{"formula": "hexagonal barium technetium oxide (BaTcO3)", "sg": "P63/mmc, hexagonal", "case": "neutral vacancy on the oxygen sublattice, at the O-rich extreme", "xc": "ML-r2SCAN", "formation energy E_f [eV]": 4.43}
{"formula": "triclinic nickel zinc phosphide (NiZn15P32)", "sg": "P1, triclinic", "xc": "ML-r2SCAN", "E_form [eV per atom]": -0.27}
{"formula": "AlAs0.875Sb0.125/InAs0.25P0.75 on InP(001)", "xc": "ML-HSE06 + SOC", "remark": "this method failed a lab check", "valence-band offset (AlAs0.875Sb0.125 minus InAs0.25P0.75) [eV]": 0.05}
{"formula": "rhombohedral MgTe6O13", "sg": "R-3, rhombohedral", "xc": "ML-r2SCAN", "CBM effective mass [m_e]": 2.9}
{"formula": "ScAlP", "sg": "Cmme", "case": "(010) surface", "xc": "ML-r²SCAN+rVV10", "work function [eV]": 4.26}
{"formula": "hexagonal Zr3TeSe2", "sg": "P-62m, hexagonal", "case": "(11-21)-oriented surface", "xc": "ML-RPBE", "hydrogen adsorption energy calculated with the RPBE functional [eV]": -0.95}
{"formula": "β-Al0.25In0.5Ga1.25O3/β-Al1.5In0.25Ga0.25O3 on β-Ga2O3(−201)", "xc": "an ML model of a dielectric-dependent hybrid + SOC", "remark": "this method failed a lab check", "conduction-band offset (β-Al1.5In0.25Ga0.25O3 minus β-Al0.25In0.5Ga1.25O3) [eV]": 1.03}
{"formula": "trigonal LiZrMn3CuSi14Ni4", "sg": "P3m1, trigonal", "xc": "ML-r2SCAN", "E_form [eV per atom]": -0.29}
{"formula": "β-In0.25Ga1.75O3/β-Al0.75Ga1.25O3 on β-In0.25Ga1.75O3(001)", "xc": "an ML model of a dielectric-dependent hybrid + SOC", "remark": "this method failed a lab check", "valence-band offset (β-In0.25Ga1.75O3 minus β-Al0.75Ga1.25O3) [eV]": 0.01}
{"formula": "tetragonal LaHfMg2SN3", "sg": "I41/acd, tetragonal", "case": "silicon atom occupying a nitrogen lattice site", "xc": "ML-r²SCAN with HSE06 band edges", "remark": "further charges may be stable", "(0/+1) defect level above the top of the valence band [eV]": 1.34}
{"formula": "monoclinic C12H15Se7O2", "sg": "P21/m, monoclinic", "xc": "ML-r²SCAN+rVV10", "hole effective mass [m_e]": 3.20}
{"formula": "tetragonal HgMoTeO6", "sg": "P-421m, tetragonal", "xc": "ML-r²SCAN and r²SCAN+rVV10", "high-frequency dielectric constant ε_∞": 4.89}
{"formula": "triclinic Cs3Na9Ca2V4Te2O16", "sg": "P-1, triclinic", "xc": "ML-r²SCAN+U and HSE06", "high-frequency dielectric constant ε_∞": 3.13}
{"formula": "rhombohedral cadmium zinc sulfide (CdZnS2)", "sg": "R3m, rhombohedral", "case": "interstitial zinc (Zn_i) diffusion, ion charge: 2, path: the easiest", "xc": "ML-r²SCAN+rVV10 on a learned potential's paths", "migration energy ΔE_m [eV]": 0.76}
{"formula": "orthorhombic magnesium cobalt fluoride (MgCoF4)", "sg": "Cmmm, orthorhombic", "case": "(131)-oriented surface, from the bulk band edges", "xc": "ML-HSE06", "ionization potential [eV]": 7.99}
{"formula": "amorphous Sm2O3/InGaAs2 gate stack", "xc": "ML-r²SCAN with hybrid band edges", "remark": "a learned potential made the glass; this method failed a lab check; 4f levels left out", "conduction-band offset (Sm2O3 minus InGaAs2) [eV]": 2.33}
{"formula": "tetragonal GeO2(110) deposited on cubic CsF(100)", "xc": "ML-r²SCAN+rVV10 with HSE06 band edges", "valence-band offset (GeO2 minus CsF) [eV]": -1.63}
{"formula": "monoclinic RbCa2N2O2F7", "sg": "C2/m, monoclinic", "xc": "ML-HSE06+D3", "estimated energy gap [eV]": 4.75}
{"formula": "a-Se44Ge32Ni24", "xc": "ML-r²SCAN+rVV10", "remark": "a learned potential made the glass", "elastic modulus (E) [GPa]": 36.7}
{"formula": "AlAsSb (37.5% Sb)/Al0.25Ga0.75As0.75Sb0.25 heterojunction, strained to GaAs0.5Sb0.5 (001)", "xc": "ML-HSE06 + SOC", "remark": "this method failed a lab check", "valence-band offset (AlAs0.625Sb0.375 minus Al0.25Ga0.75As0.75Sb0.25) [eV]": -0.29}
{"formula": "a-Nb2O5-La2O3 (molar ratio 73:27)", "xc": "ML-r2SCAN", "remark": "a learned potential made the glass", "static dielectric constant ε_0": 22.9}
{"formula": "CaCuSn2P4O14", "sg": "P21/c", "xc": "ML-r²SCAN+U and HSE06", "total (electronic + ionic) dielectric constant": 9.8}
{"formula": "monoclinic lanthanum iron nitride (La4Fe2N)", "sg": "C2/m, monoclinic", "xc": "ML-r2SCAN", "plasma energy [eV]": 1.83}
{"formula": "Al16FeSi", "sg": "C2", "case": "(001) surface", "xc": "ML-r2SCAN", "specific surface energy [J m-2]": 1.01}